Estimated by a model fitted to DFT

When Pd migration by the interstitial mechanism in HfO2 [P21/c] (monoclinic, charge +4) is calculated with ML-estimated HSE06, the migration barrier is 3.73 eV.